Properties predicted by machine learning

ML-r2SCAN with HSE06 band edges run on ZnSe(110)–Zr3Cu4Si2 interface (remark: this method failed a lab check) finished: barrier height Φ_Bn = 0.7 eV
ML-PBEsol run on FeGa11In4Hf2 (112) surface (P4/mmm) finished: surface energy σ = 0.8 J/m²
ML-r2SCAN run on Ga26MgO27 (F-43m) finished: modulus of elasticity in shear = 45 GPa
ML-r2SCAN with HSE06 band edges run on Zr3LuO6 (Ia-3), oxygen vacancy (remark: further charges may be stable) finished: E(+/0) - E_VBM = 0.6 eV
ML-r2SCAN run on a-Ta0.4Ti0.29Te0.25Nb0.06O2.23 (remark: a learned potential made the glass) finished: low-frequency dielectric constant = 22
ML-r2SCAN+rVV10 run on a-Ge0.48Si0.08Te0.27Se0.17 (remark: a learned potential made the glass) finished: energy of formation = 0.0 eV atom⁻¹
ML-r2SCAN run on Pt3Zn7Mn2La2 (I4/mmm) finished: estimated bandgap energy = 0.0 eV
ML-HSE06+SOC run on InxGa1−xAs (x = 0.875)/InxAl1−xAs (x = 0.625) interface on InAs(001) (remark: this method failed a lab check) finished: valence band offset (In0.875Ga0.125As relative to In0.625Al0.375As) = 0.1 eV
ML-r2SCAN run on TeSiBr4Cl2 (P1) finished: modulus of elasticity in shear = 3.6 GPa
ML-r2SCAN+rVV10 with HSE06 band edges run on wurtzite-stannite Cu2HgSiSe4(010)/orthorhombic Sb2S3(100) junction finished: valence band offset (Cu2HgSiSe4 relative to Sb2S3) = 0.5 eV
ML-PBEsol run on AlAg2PdSc4 (R-3m) finished: formation energy from the elements = -0.5 eV atom⁻¹
ML-r2SCAN+rVV10 run on BeO (P42/mnm), (100) surface finished: surface energy σ = 1.4 J/m²